- W in Al at 700 K: ML-r²SCAN free energy of solute segregation to grain boundaries -0.35 eV
- (0001)-oriented BaCa3Se4 surface (#194): ML-r2SCAN+rVV10 IP 3.36 eV
- KVBr3 (#164): ML-r2SCAN+U+rVV10 hole effective mass 10.0 m_0
- Zr3Co5P4 (#6): ML-r²SCAN plasma frequency 1.32 eV
- Y3SnP4F (#62): ML-r²SCAN ε_∞ 11.0
- (101)-oriented Al4Te3 surface (#58), from the bulk band edges: ML-HSE06 IP 4.63 eV
- ZnTi(BO3)2 (P21/c): ML-r²SCAN estimated band gap 3.12 eV
- (111)-oriented YMnC surface (#18): an ML model of the study of adsorption in HSE06+D4 (starting from r2SCAN+rVV10's structures) adsorption energy ΔE_O calculated with HSE06+D4 -2.84 eV
- amorphous indium zirconium tungsten oxide (Zr/(In+Zr+W) = 0.23, W/(In+Zr+W) = 0.18): ML-r2SCAN+rVV10 (remark: a learned potential made the glass) ΔE_form -2.35 eV atom⁻¹
- RbH6Si12C12O3I (Cc): ML-r²SCAN ε_∞ 3.99
- In0.5625Al0.3125Ga0.125As/Hg0.3125Cd0.5Mg0.1875S0.875Se0.125 heterojunction, strained to In0.75Ga0.25P (110): ML-HSE06+SOC (remark: this method failed a lab check) valence band lineup (In0.5625Al0.3125Ga0.125As measured from Hg0.3125Cd0.5Mg0.1875S0.875Se0.125) 1.10 eV
- a-Ga0.12Ge0.19As0.3S0.39: ML-HSE06 (remark: a learned potential made the glass) estimated E_gap (excl. tail states) 2.06 eV
- K3Y2PuO6 (C2/m): ML-r²SCAN ΔH_f -2.94 eV atom⁻¹
- CaAl2GeO6 (#2): ML-r²SCAN compression modulus 131 GPa
- ScW2Al4 (#139): ML-r²SCAN compression modulus 156 GPa
- MgMo3S4 (#2): ML-r²SCAN direction-averaged phonon thermal conductivity of the isotopically pure crystal at room temperature from the Boltzmann transport equation with r2SCAN 2.00 W/m-K